# Values estimated by a neural network for real and hypothetical materials

When orthorhombic Ba21Ti9Cr7N28(010) (Amm2, No. 38) is calculated with ML-DFT (r2SCAN), the work function Φ is 2.17 eV.

We ran ML-DFT (r2SCAN) on tetragonal Zr2B(312) (I4/mcm, No. 140) and found that its specific surface energy is 2.05 J m-2.

We ran ML-r²SCAN+rVV10 on monolayer MoSSe (S side down) on Mg(0001) and found that its unrelaxed work of separation W_sep is 0.70 J m-2.

When orthorhombic LaAl3NiGe9 (Fmm2, No. 42) is calculated with ML-DFT (r2SCAN), the predicted bandgap energy is 0.00 eV.

When orthorhombic Pr2NBrCl2 (Ibam, No. 72) is calculated with ML-r²SCAN+rVV10, the effective mass (holes) is 2.51 m₀.

When hydrogen replacing oxygen (HO) in orthorhombic YGaO3 (Ibca, No. 73) (in the growth that favours it most) is calculated with ML-r²SCAN with HSE06 band edges (remark: further charges may be stable), the formation energy with the Fermi level at midgap is 0.34 eV.

We ran an ML model of a dielectric-dependent hybrid with spin–orbit coupling on β-(Al0.75In0.25)2O3/β-AlIn0.5Ga0.5O3 on β-AlIn0.5Ga0.5O3(010) (remark: this method failed a lab check) and found that its valence band discontinuity ΔE_v (positive if higher in the first layer) is -0.17 eV.

We ran ML-DFT (r2SCAN) on rhombohedral TlAlSe2(10-14) (R-3m, No. 166) and found that its specific surface energy is 0.15 J m-2.

When manganese replacing gallium (MnGa) in cubic ordered In0.75Ga1.25O3 (Ia-3d, No. 230) (in the growth that favours it most) is calculated with ML-r²SCAN with HSE06 band edges (remark: further charges may be stable), the formation energy with the Fermi level at midgap is -0.04 eV.

When a-Mo0.48Na0.22Co0.19Ta0.11 is calculated with ML-DFT (r2SCAN) (remark: a learned potential made the glass), the mass density (ρ) is 7.78 g cm⁻³.

We ran ML-hybrid DFT (HSE06) on iodine replacing tellurium (ITe) in monoclinic Sr2B4Te13 (P2_1/c, No. 14) (remark: further charges may be stable) and found that its charge-state transition level (+/0) referenced to the VBM is 0.67 eV.

When rhombohedral ordered Mg0.75Cd0.25Te(0001) (R3m, No. 160) is calculated with ML-r²SCAN+rVV10, the ionization potential (IP) is 5.73 eV.